Predictions of a model fitted to DFT for known or invented materials (not simulated directly).

- Sr8Si11 (Imm2): ML-DFT-r2SCAN rigidity modulus 34.5 GPa
- Ag3VF6 (P21/c): ML-r2SCAN+U rigidity modulus 9.1 GPa